Output of a DFT surrogate for real and hypothetical materials (not first-principles results):

When the AlxGa1−xN (x = 0.1875)/In0.1875Al0.5Ga0.3125N interface (substrate: Mg0.0625Zn0.9375O(0001)) is calculated with ML-HSE06 + spin-orbit coupling (remark: this method failed a lab check), the band offset VBM(Al0.1875Ga0.8125N) − VBM(In0.1875Al0.5Ga0.3125N) is 0.1 eV.

When a (041)-oriented orthorhombic Sc2GeO5 surface (No. 63) (from the bulk band edges) is calculated with ML-HSE06, the ionization potential is 7.8 eV.

We ran ML-HSE06 on rhombohedral Bi2CoTe4 (No. 166) and found that its hole effective mass is 0.5 m_0.

We ran ML-r2SCAN on LaCoSiCa (P4/nmm) and found that its plasma frequency is 2.5 eV.

We ran ML-HSE06 on Si30H34S2 (R-3) and found that its estimated band gap E_g is 3.1 eV.

We ran ML-HSE06 on a-Ge19Si26Te55 (remark: a learned potential made the glass) and found that its estimated E_g excluding tail states is 1.5 eV.

When ZnSe0.4375Te0.5625/Al0.25Ga0.75As0.25Sb0.75 on GaSb(001) is calculated with ML-HSE06 + spin-orbit coupling (remark: this method failed a lab check), the band offset CBM(Al0.25Ga0.75As0.25Sb0.75) − CBM(ZnSe0.4375Te0.5625) is -0.2 eV.

We ran an ML model of a dielectric-dependent hybrid + spin-orbit coupling on the BaZrO3/KNbO3 interface (substrate: Ba0.5Pb0.5Zr0.5Sn0.5O3(001)) (remark: this method failed a lab check) and found that its band offset CBM(KNbO3) − CBM(BaZrO3) is -2.0 eV.

When triclinic ScFe2Cr3O12 (No. 2) is calculated with ML-r²SCAN+U, the CBM effective mass is 9 m_0.

When tetragonal LiAlGeO4 (No. 82) is calculated with ML-r2SCAN, the ΔE_f is -2.5 eV/atom.

When O-site F in triclinic Pb5Hf5O14 (No. 1) (at the allowed chemical potentials that minimize its formation energy) is calculated with ML-r²SCAN with HSE06 band edges (remark: further charges may be stable), the formation energy with the Fermi level at midgap is 0.7 eV.

We ran ML-r2SCAN on BaCa3Ru4O12 (Pm) and found that its plasma frequency is 2.2 eV.

When monoclinic Zr4H6MnN6O3 (No. 12) is calculated with ML-HSE06, the estimated band gap E_g is 2.5 eV.

When a (110)-oriented tetragonal AgZn2InTe4 surface (No. 121) is calculated with ML-r²SCAN+rVV10, the ionization potential is 5.4 eV.

We ran an ML model of a dielectric-dependent hybrid + spin-orbit coupling on β-In0.5Ga1.5O3/β-Al0.5Ga1.5O3 on β-In0.25Ga1.75O3(010) (remark: this method failed a lab check) and found that its band offset CBM(β-Al0.5Ga1.5O3) − CBM(β-In0.5Ga1.5O3) is 0.8 eV.

When a film of Ta(110) on SrF2(110) is calculated with ML-r²SCAN+rVV10 (remark: this method failed a lab check), the work of separation is 0.7 J/m².

We ran ML-r²SCAN+rVV10 on amorphous Ta52Y39Ca9 oxynitride with 20% N (remark: a learned potential made the glass) and found that its per-atom formation energy is -3.0 eV/atom.

When monoclinic K2CdZrO4 (No. 10) is calculated with ML-HSE06, the estimated band gap E_g is 4.1 eV.

When the La3Se4/Si(111) contact is calculated with ML-r2SCAN, the interface energy per unit area is 0.8 J/m².

When monoclinic Ac2Y5Sc5O18 (No. 7) is calculated with ML-r2SCAN, the hole effective mass is 3 m_0.

We ran ML-r2SCAN on trigonal Zn4GaAl7 (No. 156) and found that its estimated band gap E_g is 0.0 eV.

We ran ML-r²SCAN+rVV10, quasi-harmonic to first order on LaBi7S12 (P21/m) and found that its direction-averaged linear expansion coefficient α_L(300 K) computed with the r2SCAN functional is 13 10⁻⁶/K.

We ran ML-r²SCAN+rVV10 on a-(Ta2O5)0.351(TiO2)0.338(SrO)0.311 (remark: a learned potential made the glass) and found that its mass per unit volume is 6.3 g/cm³.

We ran ML-r²SCAN+rVV10 with HSE06 band edges on a film of Os(0001) on MgGa2O4(001) and found that its φ_Bn is 1.8 eV.

When monoclinic K6Rb3Au3I7Br5 (No. 12) is calculated with ML-HSE06, the estimated band gap E_g is 3.7 eV.

We ran ML-r²SCAN+rVV10 on the single-layer SnSe2/CoSi2(110) interface and found that its work of separation without relaxation is 3.5 J/m².

When a (101)-oriented orthorhombic LiBa2NH2 surface (No. 62) (from the bulk band edges) is calculated with ML-HSE06, the ionization potential is 2.8 eV.

We ran ML-r2SCAN on the neutral Ge vacancy in orthorhombic Ca2LaMg4Ge4 (No. 71) (Ge-rich limit) and found that its energy of formation is 2.1 eV.

When a-(SiO2)0.54(ZrO2)0.31(SrO)0.15 is calculated with ML-r²SCAN+rVV10 (remark: a learned potential made the glass), the mass per unit volume is 3.6 g/cm³.

We ran ML-BEEF-vdW, on RPBE's structures on the (101) surface of RbRh12Sb10Se13 (P1) and found that its energy of adsorption E_ad of sulfur at the BEEF-vdW level is -0.7 eV.

When monoclinic SrTiIrO6 (No. 4) is calculated with ML-r2SCAN (remark: without LO-TO splitting), the highest phonon wavenumber at q = 0 (without LO–TO splitting) is 781 1/cm.

We ran ML-r²SCAN with HSE06 band edges on La on Sn's site in Sn2O(SO4) (P-421c) (in the growth that favours it most) (remark: further charges may be stable) and found that its formation energy with the Fermi level at midgap is 1.8 eV.